Rough figures, taken from calculations and perturbed at random.

Question: For B on Ga's site next to N on As's site in zinc-blende GaAs (F-43m), what is the association energy (positive means attraction) for neutral defects in approximate DFT-HSE06? Answer: about -0.38 eV.
Property: partitioning energy (bulk Ge minus bulk Si$_{0.25}$Ge$_{0.75}$); system: the Ge/Si$_{0.25}$Ge$_{0.75}$(001) heterojunction with an interfacial Ge or Si atom replaced by C (1.59×10¹⁴ cm⁻²) (remark: the alloy is an ordered stand-in); approximate DFT-r2SCAN value: 0.21 eV.
The approximate DFT-r2SCAN prediction for the energy difference ΔE for Si-site substitution in the first Si atomic layer, measured from the main interface site of Pb in place of Ge or Si at the interface of Ge on Si(110) (1.59×10¹⁴ per cm²) is about 0.09 eV.
The approximate r2SCAN with HSE06 band edges functional places the Schottky barrier to the valence band for Pd2Ga on diamond(001) (remark: this method failed its lab check) at 0.73 eV.
Note on a-Co$_{0.50}$Si$_{0.50}$/Si interface model 1 with P_Si in plane 5 (site 1, 4 Si in the first shell): E$_{seg}$ (bulk → site) with approximate HSE06 + SOC is -1.03 eV.
In the approximate r2SCAN+rVV10 with HSE06 band edges description of monolayer Mo$_{0.5}$W$_{0.5}$S$_{2}$ stacked on monolayer ZrSeS, the band offset CBM(top layer) − CBM(bottom layer) is about 0.68 eV.
Within approximate DFT-r2SCAN, the minimum computed energy of the pair at 4.81 Å relative to the pair at its shortest separation (total charge +3) for a complex of Ta substituting for Zr and a vacancy on the O sublattice in monoclinic ZrO$_{2}$ comes to about 0.13 eV.
